Source of all values: a machine-learned model estimating the named method's output, not calculations or measurements. Some random noise has been added.

We report the ML-predicted HSE06 stepwise interstitial binding energy for the N3V cluster in diamond-cubic Ge (Fd-3m) with a single lithium interstitial attached (remark: all defects neutral) as 2.46 eV.
The ML-predicted HSE06 value of the binding energy (neutral pair from neutral constituents, isolated defects minus complex) for vanadium in an interstitial position next to a substitutional H atom in diamond cubic Si is 2.44 eV.
The trapping energy (energy released when the neutral cluster binds one more neutral interstitial) obtained with ML-predicted HSE06 for the defect in Ge made by adding the Cu_i defect to a dopant-vacancy complex of composition Se3V is 2.4 eV.
Going by ML-predicted HSE06, the interstitial trapping energy for aluminum at an interstitial site bound to a vacancy whose nearest neighbours include three B in α-Ge (remark: all defects neutral) should be 5.5 eV.
Density functional theory with ML-predicted HSE06 puts the binding energy Eb (neutral defects, positive if bound) for the Cl-Au pair (Cl_Si–Au_Si) in silicon (Si) at 2.5 eV.
In the case of a vacancy–Na defect pair (v_Si–Na_i) in zinc-blende SiGe (an ordered alloy), the Eb (isolated defects minus complex) for neutral defects from ML-predicted HSE06 is 1.9 eV.
ML-predicted HSE06 predicts the binding energy of the complex for neutral pair from neutral constituents (energy cost of separating the pair) for the S–Zr complex (Sᵢ–Zrᵢ) in Ge to be 1.0 eV.
What does ML-predicted HSE06 give for the capture energy (drop in energy on adding one neutral interstitial to the neutral cluster) of an extra niobium atom between lattice sites added to a monovacancy with one Al substituted in its first shell in Ge? 2.6 eV.
ML-predicted HSE06 predicts the interstitial trapping energy for an interstitial lithium atom attached to a single Se3V defect in α-germanium (remark: all defects neutral) to be 1.3 eV.
The ML-predicted HSE06 result for the neutral-interstitial binding energy of diamond cubic elemental silicon (Fd-3m) containing an extra carbon atom between lattice sites attached to a vacancy whose nearest neighbours include one B is 5.7 eV.
The predicted stepwise interstitial binding energy for a single molybdenum interstitial trapped by a monovacancy with two N substituted in its first shell in diamond cubic silicon (remark: all defects neutral), using ML-predicted HSE06, is 2.0 eV.
Turning to a pair made of a Pt dopant on a Si site and a S dopant on a Si site (Pt$_\text{Si}$–S$_\text{Si}$) in zinc-blende Si$_{0.5}$Ge$_{0.5}$ (atomically ordered alloy), the ML-predicted HSE06 E$_{bind}$ for neutral defects (energy cost of separating the pair) amounts to 1.3 eV.
We consider a single molybdenum interstitial held at the vacancy-centred Ga2V cluster in diamond-cubic Ge (remark: all defects neutral), for which the ML-predicted HSE06 interstitial trapping energy is about 2.8 eV.
The entry for interstitial vanadium added to a vacancy whose nearest neighbours include three Ga in Si records the ML-predicted HSE06 interstitial trapping energy (energy before capture minus energy after, neutral charge states throughout) as 1.88 eV.
The entry for the Li_Ge–Fe_i complex in Ge (germanium) records the ML-predicted HSE06 binding energy (positive if they attract) (between neutral defects) as about 1.46 eV.
Within the ML-predicted HSE06 approximation, the association energy (positive = bound) for neutral pair from neutral constituents for the Zr–vacancy complex (Zr_Si–V_Si) in Si takes the value about 2.76 eV.
